formula	space group	system	functional	result
VRh6Zn5	Cmmm	(110) surface	ML-r²SCAN	E_ad of F using r²SCAN -0.88 eV
Al₂FeGe(10-10)	No. 194	-	an ML model of the study of adsorption in HSE06+D4 (starting from r2SCAN's structures)	H* adsorption energy ΔE_ads (hybrid DFT, HSE06+D4) -0.43 eV
O₈Sr₂Zr₃(100)	No. 12	-	ML-RPBE	energy of adsorption of CH₃ (GGA-RPBE) 2.03 eV
MnNi4Cu3	I4/mmm	(114) surface	ML-RPBE	nitrogen adsorption energy calculated with the RPBE functional -0.04 eV
GaMnN₂(112)	No. 115	-	ML-r²SCAN	E_ad of N using r²SCAN 1.16 eV
B₂Nb₂S₅Sc₆Zr₆(010)	No. 47	-	an ML model of the study of adsorption in HSE06+D4 (starting from r2SCAN's structures)	O* adsorption energy ΔE_ads (hybrid DFT, HSE06+D4) -3.20 eV
NNbPt(210)	No. 62	-	an ML model of the study of adsorption in HSE06+D4 (starting from r2SCAN+rVV10's structures)	H₂O adsorption energy (HSE06+D4) -1.04 eV
CoNNa(001)	No. 62	-	ML-r²SCAN	E_ad of H using r²SCAN -0.05 eV
Mo9Pt7P6	P-1	(100) surface	ML-r²SCAN	CO adsorption energy using the regularized-restored SCAN (r²SCAN) functional -1.68 eV
CoHfMnSi₃(210)	No. 216	-	ML-r²SCAN	CO adsorption energy using the regularized-restored SCAN (r²SCAN) functional -2.17 eV
PdRuTe(130)	No. 63	-	ML-RPBE	hydrogen adsorption energy calculated with the RPBE functional -0.18 eV
NiB	Fm-3m	(100) surface	ML-RPBE	energy of adsorption of CO (GGA-RPBE) -0.76 eV
O₅Sn₃V(110)	No. 1	-	ML-RPBE	hydrogen adsorption energy calculated with the RPBE functional 0.03 eV
CsIr₄Si₄Y(221)	No. 123	-	ML-RPBE	sulfur adsorption energy calculated with the RPBE functional -1.93 eV
C₄ScTa₂Zr(01-18)	No. 160	-	an ML model of the study of adsorption in HSE06 (starting from r2SCAN's structures)	hydrogen adsorption energy calculated with the HSE06 hybrid functional -0.60 eV
ScTaO₄ (scandium orthotantalate)	No. 13	(010)-oriented surface	ML-RPBE	hydrogen adsorption energy calculated with the RPBE functional 1.32 eV